Surrogate-model predictions

Within surrogate r2SCAN, the +3 state of Co_int in AlN (P63mc) (wurtzite) is found to have an activation energy for migration of 2.92 eV.

Within ML-r2SCAN, N(i) carrying total charge -1 in YOF (rhombohedral) is found to have a migration barrier of 1.77 eV.

Within surrogate r2SCAN, interstitial Sn atoms [+4] in LiTaO3 (rhombohedral) is found to have a diffusion barrier of 3.1 eV.

Within ML-r2SCAN, vacancy-mediated Si_As (V_As partner), q = 0 in AlAs (zinc-blende) is found to have a diffusion barrier of 2.54 eV.

Within ML-DFT (r2SCAN), interstitial vanadium diffusion in hexagonal La2O3 (No. 164) (triply positive) is found to have a migration barrier of 1.57 eV.

The Zr_C-V_C pair in TiC (Fm-3m) (rock-salt) was studied in ML-estimated r2SCAN, where its migration energy equals 4.97 eV.

Within ML-r2SCAN, diffusing As interstitials, q = +1 in InGaZnO4 (P2/m) (ordered crystalline) is found to have an activation energy for migration of 0.82 eV.

The +1 state of Mo on interstitial sites in zinc-blende ZnS was studied in ML-predicted r2SCAN, where its migration energy equals 1 eV.

Within surrogate r2SCAN, the 0 state of Ti on the Zn site paired with a Zn vacancy in ZnSe (F-43m) (zinc-blende) is found to have a migration barrier of 1.52 eV.

Within ML-predicted r2SCAN, B migration by the interstitial mechanism in GeO2 (P42/mnm) (rutile, charge +3) is found to have a migration barrier of 0.97 eV.

S migration by the interstitial mechanism in GaSb (F-43m) (zinc-blende, charge 0) was studied in ML-predicted r2SCAN, where its migration barrier equals 0.86 eV.

Migration of interstitial cadmium in SiC (F-43m) (3C, charge 0) was studied in ML-HSE06, where its kinetic barrier to long-range diffusion equals 1.65 eV.